Estimated by a model fitted to DFT

surrogate HSE06 gives Ge occupying one Ga site immediately neighbouring the N-on-As substitution in cubic GaAs (remark: shallow levels aren't counted) a charge transition level (+1/0) below the conduction band minimum of 0.26 eV.
ML-estimated HSE06 predicts that the C_B substitutional defect and the Na_i defect side by side in h-BN [P63/mmc] (remark: shallow levels aren't counted) has a distance of the +2/+1 level below the conduction band of 3.38 eV.